Estimates, from a fitted model

ML-estimated minimum direct gap [electron volts]:
NaNbBiI9 | 1.38
TiIrAs | 2.07
terbium cadmium oxide (TbCdO3) | 3.82
Br2O4 | 3.71
cesium praseodymium bromide (Cs2PrBr5) | 5.30
europium vanadium oxide (EuV6O8) | 0.73
aluminum selenide (AlSe) | 3.05
Ga2SeO | 2.60
gold zirconium selenide (Au4ZrSe4) | 1.18
platinum gallium sulfide (PtGa2S4) | 2.21
Tl2In2TeO3 | 1.61
Cr3Ge2Pt2Se6 | 0.63
Se0.82Te0.18 | 1.37
In2Hg3Se2Br8 | 2.83
Si0.084Ge0.891Sn0.0225Eu0.0025 | 0.80
RbSrAsO4 | 6.19
cesium indium mercury arsenide (CsInHgAs3) | 1.01
Cs5MnBeSi3As7 | 1.54
calcium strontium titanium oxide (Ca0.91Sr0.09TiO3) (P4mm) | 3.94
barium indium oxide (Ba5In8O17) | 2.36
In2As3F17 | 6.07
molybdenum platinum oxide (MoPt3O6) (Cmmm) | 1.06
EuFeSi3O9 | 2.53